Surrogate-model predictions

ML-predicted r2SCAN+rVV10 run on tetragonal strontium hydride bromide (001) deposited on tetragonal PZT 50/50 (110) [perovskite (100)] finished: ideal work of separation = 0.5 J m⁻²
ML-predicted r2SCAN+rVV10 run on β-MoTe2 (001) deposited on trigonal CaMg2Sb2 (0001) (remark: this method failed a lab check: work of separation) finished: ideal work of separation = 0.41 J m⁻²
ML-predicted r2SCAN+rVV10 run on Ni(001) on N-ended TaN(0001) (tungsten carbide structure) (remark: this method has passed no lab check, and failed one on pairs that react) finished: ideal work of separation = 4.1 J m⁻²
ML-predicted r2SCAN+rVV10 run on I-4 Ti3Ge(101) on Pm-3m TmTl(110) finished: ideal work of separation = 2.5 J m⁻²
ML-predicted r2SCAN+rVV10 run on cubic BaMoO3 (100) deposited on cubic HoTl (100) finished: ideal work of separation = 3.45 J m⁻²
ML-predicted r2SCAN+rVV10 run on orthorhombic YGe3 (010) deposited on tetragonal iron palladium (101) finished: ideal work of separation = 3.1 J m⁻²
ML-predicted r2SCAN+rVV10 run on tetragonal strontium disulfide (001) deposited on cubic zinc gallate (100) finished: ideal work of separation = 2 J m⁻²
ML-predicted r2SCAN+rVV10 run on I4/m Ti5Se4(110) on Cmcm VB(010) finished: ideal work of separation = 2.44 J m⁻²
ML-predicted r2SCAN+rVV10 run on Pca21 CoAsS(010) on I4/mmm Rb2HgO2(101) finished: ideal work of separation = 0.25 J m⁻²
ML-predicted r2SCAN+rVV10 run on tetragonal yttrium disilicide (101) deposited on silicon carbide (100) [F-43m] (remark: this method failed a lab check: work of separation) finished: ideal work of separation = 4.02 J m⁻²
ML-predicted r2SCAN+rVV10 run on cubic trimolybdenum silicide (111) deposited on rhombohedral Sb2TeSe2 (0001) (remark: this method failed a lab check: work of separation) finished: ideal work of separation = 2.57 J m⁻²
ML-predicted r2SCAN+rVV10 run on Im-3m Fe(110) on I41/amd ScPO4(110) (remark: this method failed a lab check: work of separation) finished: ideal work of separation = 1.01 J m⁻²
ML-predicted r2SCAN+rVV10 run on perovskite gadolinium scandate (001) deposited on orthorhombic Na2PtO2 (001) finished: ideal work of separation = 1.07 J m⁻²
ML-predicted r2SCAN+rVV10 run on tetragonal V8N (100) deposited on rhombohedral Bi4Te3 (10-14) (remark: this method failed a lab check: work of separation) finished: ideal work of separation = 2.81 J m⁻²
ML-predicted r2SCAN+rVV10 run on cubic titanium carbide (100) deposited on rhombohedral titanium(III) oxide (11-20) finished: ideal work of separation = 2.53 J m⁻²
ML-predicted r2SCAN+rVV10 run on hexagonal nickel antimonide (10-11) deposited on orthorhombic calcium scandate (100) (remark: this method failed a lab check: work of separation) finished: ideal work of separation = 1.11 J m⁻²